bilayer ReCl₃ | ML-r2SCAN+rVV10 (remark: this method failed a lab check) | work of separation 0.22 J/m²
bilayer CuC2Te2O6F6 | ML-r2SCAN+rVV10 (remark: this method failed a lab check) | work of separation 0.28 J/m²
bilayer MnGeTe₃ | ML-r2SCAN+rVV10 (remark: this method failed a lab check) | work of separation 0.33 J/m²
bilayer BPS3 | ML-r2SCAN+rVV10 (remark: this method failed a lab check) | work of separation 0.24 J/m²
bilayer CaBi₂As₆ | ML-r2SCAN+rVV10 (remark: this method failed a lab check) | work of separation 0.37 J/m²
bilayer PbBi2S4 | ML-r2SCAN+rVV10 (remark: this method failed a lab check) | work of separation 0.28 J/m²
bilayer TiNbO₄ | ML-r2SCAN+rVV10 (remark: this method failed a lab check) | work of separation 0.44 J/m²
bilayer FeBi₂O₃Br₂ | ML-r2SCAN+rVV10 (remark: this method failed a lab check) | work of separation 0.32 J/m²
bilayer NbBr | ML-r2SCAN+rVV10 (remark: this method failed a lab check) | work of separation 0.29 J/m²
bilayer Hf₃Se₂ | ML-r2SCAN+rVV10 (remark: this method failed a lab check) | work of separation 0.50 J/m²
bilayer MgAsSe₃ | ML-r2SCAN+rVV10 (remark: this method failed a lab check) | work of separation 0.24 J/m²
bilayer HfCaTeO₆ | ML-r2SCAN+rVV10 (remark: this method failed a lab check) | work of separation 0.38 J/m²
bilayer CdLuAs2Se6 | ML-r2SCAN+rVV10 (remark: this method failed a lab check) | work of separation 0.30 J/m²
bilayer TaSe₂Br₂ | ML-r2SCAN+rVV10 (remark: this method failed a lab check) | work of separation 0.23 J/m²
bilayer SiTiSe | ML-r2SCAN+rVV10 (remark: this method failed a lab check) | work of separation 0.46 J/m²
bilayer MnSSe | ML-r2SCAN+rVV10 (remark: this method failed a lab check) | work of separation 0.31 J/m²
bilayer La₂AsBr₂ | ML-r2SCAN+rVV10 (remark: this method failed a lab check) | work of separation 0.20 J/m²
bilayer AuSI | ML-r2SCAN+rVV10 (remark: this method failed a lab check) | work of separation 0.26 J/m²
bilayer V₂Se | ML-r2SCAN+rVV10 (remark: this method failed a lab check) | work of separation 0.49 J/m²
bilayer CaB2N2H10 | ML-r2SCAN+rVV10 (remark: this method failed a lab check) | work of separation 0.28 J/m²
bilayer Ta₄Co₂PdSe₁₂ | ML-r2SCAN+rVV10 (remark: this method failed a lab check) | work of separation 0.34 J/m²
bilayer Pb₂Bi₂S₅ | ML-r2SCAN+rVV10 (remark: this method failed a lab check) | work of separation 0.29 J/m²
bilayer AuHfS | ML-r2SCAN+rVV10 (remark: this method failed a lab check) | work of separation 0.43 J/m²
bilayer LaCl₂ | ML-r2SCAN+rVV10 (remark: this method failed a lab check) | work of separation 0.21 J/m²
bilayer HfOTe | ML-r2SCAN+rVV10 (remark: this method failed a lab check) | work of separation 0.32 J/m²
bilayer CoPS₃ | ML-r2SCAN+rVV10 (remark: this method failed a lab check) | work of separation 0.29 J/m²
bilayer OsSe₂ | ML-r2SCAN+rVV10 (remark: this method failed a lab check) | work of separation 0.44 J/m²
bilayer MgAl₂Se₄ | ML-r2SCAN+rVV10 (remark: this method failed a lab check) | work of separation 0.23 J/m²
bilayer ZrTe₃ | ML-r2SCAN+rVV10 (remark: this method failed a lab check) | work of separation 0.38 J/m²
bilayer NbGa₂Te₃ | ML-r2SCAN+rVV10 (remark: this method failed a lab check) | work of separation 0.31 J/m²
bilayer La₂AsI₂ | ML-r2SCAN+rVV10 (remark: this method failed a lab check) | work of separation 0.21 J/m²
bilayer Ta₂PdTe₆ | ML-r2SCAN+rVV10 (remark: this method failed a lab check) | work of separation 0.35 J/m²